Estimates for ideal, clean interfaces

According to surrogate r²SCAN+rVV10, LaSe(100) covered by NiGe(001) has a work of separation of 1.6 J/m².
According to surrogate r²SCAN+rVV10, MoO$_3$(100) covered by Ta(110) (remark: this method failed a lab check: work of separation) has a work of separation of 3.9 J/m².